Estimated by a model fitted to DFT

ML-r2SCAN+rVV10 gives ZrTe5(010) [Cmcm] on a RbTmO2(0001) [R-3m] substrate (remark: this method failed a lab check: work of separation) a work of separation of 0.34 J/m².
ML-r2SCAN+rVV10 predicts that P63/mmc Ti2AlN(0001) on P21/m ZrTe3(001) has a work of separation of 2.38 J/m².